Estimates, from a fitted model

# ML-estimated shear modulus [GPa]; ML-estimated volume per atom [Å³ per atom]; ML-estimated Debye temperature [kelvin]; ML-estimated bulk modulus [GPa]; ML-estimated heat of formation [eV/atom]
Mn₆Ta: 89 12.93 410 140 -0.08
PrPtPb (space group P-62m): 40.2 23.7 200 100 -0.91
Ni₉Mo₂: 87 11.61 420 220 -0.05
Ta0.6Zr0.4C0.994: 210 11.60 630 290 -0.92
AlFe₂C: 96 10.54 550 180 -0.17
Cr₃Ni: 100 11.73 520 200 0.04
Li₂Ga₀.₉₂Ge₀.₀₈Se₃: 14.9 22.9 250 35 -1.06
Pr0.95Nd0.05: 14.9 34.6 150 30 -0.07
MnCu₆O₈: 38.6 11.25 380 140 -0.96
Ti₃Si₀.₆Ge₀.₄C₂: 135 12.08 740 170 -0.90
Na₂PdPtF₈: 18.0 13.31 270 43 -2.07
Ti₃Si₀.₆₁Ge₀.₃₉C₂ (space group P6₃/mmc): 135 12.08 740 170 -0.90
Ti₃Al₀.₉₃₅Ni₀.₁₆₅C₁.₈: 124 12.70 730 170 -0.83
Sr₃Mn₃Ni₉Ge₇C₂: 48.7 15.00 330 110 -0.37
RbBaF₃: 17.4 22.0 240 38 -3.64
Ti1.1V0.9O3: 82 10.13 620 190 -2.95